| Crystal | Method | Remark | Φ<sub>m</sub>,eff [eV] |
|---|---|---|---|
| crystalline HfPtC<sub>2</sub> on top of Al<sub>2</sub>O<sub>3</sub>, interfacial oxygen 4.5 nm⁻² | ML-r2SCAN | a learned potential made the glass; this method failed a lab check | 4.20 |
| Tc3Ta on amorphous HfO2 | ML-r2SCAN | a learned potential made the glass; this method failed a lab check | 3.98 |
| NbPt on top of SiO<sub>2</sub> | ML-r2SCAN | a learned potential made the glass; this method failed a lab check | 4.32 |
| crystalline Hf3TaRe4 on amorphous HfSiO4 with 2 O/nm² between them | ML-r2SCAN | a learned potential made the glass; this method failed a lab check | 4.17 |